These calculated values have been blurred a little, so none is exact.

Next is an amorphous HfN₀.₁₉O₁.₇₁ gate dielectric on 4H-SiC (remark: a learned potential made the glass), where approximate r²SCAN with hybrid band edges puts the hole barrier at 1.47 eV.
Here the electron barrier from the first layer into the second for the junction between In₀.₆₈₇₅Ga₀.₃₁₂₅As₀.₅₆₂₅P₀.₄₃₇₅ and InP₀.₅₆₂₅As₀.₄₃₇₅, (001) orientation, at the in-plane lattice constant of InP is given by approximate HSE06 + spin-orbit coupling as about -0.07 eV.
This section concerns P-3m1 HfTe2(0001) on C2/m Al2O3(100) (remark: this method failed a lab check: work of separation), whose work of separation in approximate r²SCAN+rVV10 is 0.12 J/m².
With the approximate r²SCAN+rVV10 with HSE06 band edges functional, the hole barrier from the lower sheet into the upper for PtTeSe on WTeS (remark: this method failed a lab check: barrier for holes) works out to about -0.28 eV.
With exchange and correlation described by approximate r2SCAN meta-GGA, the metastable transition level above valence band (-2/-3) for a silicon vacancy (V_Si) in zircon-type ZrSiO₄ (remark: v_Si can rearrange into a lower defect) is 2.22 eV.
The approximate HSE06 hybrid DFT number for the binding energy (positive if they attract) (between neutral defects) of a carbon–phosphorus defect pair (C_Si–P_Ge) in zinc-blende SiGe (modeled as an ordered alloy) (remark: C_Si–P_Ge(0) can rearrange into a lower defect; C_Si(0) can rearrange into a lower defect) is 0.16 eV.
For reference, the approximate HSE06 (VASP, unrelaxed, k points: 2) segregation energy from the bulk for the S dopant occupying Si site 1 in the amorphous Ti₀.₅₀Si₀.₅₀ contact film on Si (wide sample 9, neighboring atoms: 2 Ti and 2 Si) is -1.9 eV.
Using approximate HSE06 hybrid DFT, we find that the binding energy (positive if they attract) (N_O(-1) + N_O(-1) → N_O–N_O(-2)) for N on O's site next to N on O's site in Si2N2O (Cmc21) is about -0.46 eV.
For Sn for Si in plane 1 (site 3, with 4 Ti and 2 Si as neighbours) at a contact of amorphous Ti0.50Si0.50 on Si, sample 7, the segregation energy from the bulk expected from approximate r²SCAN (VASP, relaxed) is about 0.22 eV.
System: Arᵢ migration in α-quartz SiO₂ (q=0); functional: approximate HSE06 hybrid DFT; migration barrier (along [0 0 1]): 0.17 eV.
Based on approximate HSE06 hybrid DFT, the transition level below conduction band (0/-1) for a beryllium–beryllium defect pair (Be_B–Be_B) in cubic BAs is estimated at about 1.6 eV.
[approximate HSE06 hybrid DFT] The binding energy (positive if they attract) (between neutral defects) for a fluorine–magnesium defect pair (F_O–Mg_Al) in alpha-Al₂O₃ is 8.2 eV.
For Ru migration by the interstitial mechanism in InP (F-43m, zinc-blende, charge 0, unpaired electrons: 2), the approximate r2SCAN meta-GGA migration barrier (in all three dimensions) is about 0.50 eV.
As for interstitial vanadium diffusion in rutile SnO₂ (q=+4, unpaired electrons: 1), the migration barrier (along [0 0 1]) with approximate HSE06 hybrid DFT comes out at about 0.66 eV.
The predicted activation energy of diffusion for the tantalum–vacancy pair moving on the gold sublattice in fcc Au, using approximate r2SCAN meta-GGA, is about 2.31 eV.
For a system consisting of C2/m SrBi2O4(100) on Cmcm Ta3N5(001), the approximate r²SCAN+rVV10 with HSE06 band edges valence offset (film less substrate) is -1.94 eV.
Approximate r²SCAN+rVV10 puts the unrelaxed work of separation for the VS₂–single-layer α-In₂Se₃ (octahedral In down) interface at about 0.36 J/m².
